{"compound": "Ni(001) in contact with LaGaO3(120)", "method": "ML-r²SCAN+rVV10 with HSE06 band edges", "Schottky barrier height for electrons [eV]": 2.40}
{"compound": "β-In0.5Al0.5GaO3/β-Ga2O3 heterojunction on a (001) β-Al0.5Ga1.5O3 substrate", "method": "an ML model of a dielectric-dependent hybrid with spin–orbit coupling", "remark": "this method failed a lab check", "conduction band offset (β-Ga2O3 relative to β-Al0.5In0.5GaO3) [eV]": 0.10}
{"compound": "1:2 ordered perovskite Ba3MgNb2O9(0001)/tetragonal ZrO2(100) heterojunction", "method": "ML-r²SCAN+rVV10 with HSE06 band edges", "valence band offset (Ba3MgNb2O9 relative to ZrO2) [eV]": 0.20}
{"compound": "La24In7GaO48", "space_group": "Cm", "method": "ML-r²SCAN", "enthalpy of formation [eV per atom]": -3.23}
{"compound": "ScLaO3", "space_group": "Pnma", "method": "ML-r²SCAN+U+rVV10", "bulk modulus B_0 [GPa]": 173}
{"compound": "amorphous TiMgSiOxNy (Ti:Mg:Si = 39:38:23, O:N = 88:12)", "method": "an ML model of a learned potential", "mass per unit volume [g/cm³]": 3.42}
{"compound": "Sr3Ca3SiO8", "space_group": "I4mm", "method": "ML-r²SCAN, quasi-harmonic to first order", "average linear CTE at 300 K (r2SCAN) [ppm/°C]": 12.5}
{"compound": "CuPt2S4", "space_group": "P2/m", "system": "interstitial H", "method": "ML-r²SCAN with HSE06 band edges", "remark": "further charges may be stable", "(+/0) defect level above the top of the valence band [eV]": 0.91}
{"compound": "MoN on 3C-SiC(110)", "method": "ML-r²SCAN", "interface energy E_int [J m⁻²]": -2.05}
{"compound": "β-Ga0.5Al1.5O3/β-Al1.25In0.25Ga0.5O3 heterojunction on a (−201) β-Ga2O3 substrate", "method": "an ML model of a dielectric-dependent hybrid with spin–orbit coupling", "remark": "this method failed a lab check", "conduction band offset (β-Al1.25In0.25Ga0.5O3 relative to β-Al1.5Ga0.5O3) [eV]": -0.42}
{"compound": "BaCaS2", "space_group": "Fd-3m", "method": "ML-HSE", "estimated band-gap energy [eV]": 3.08}
{"compound": "P2H17C16O5", "space_group": "R3", "method": "ML-HSE", "estimated band-gap energy [eV]": 4.64}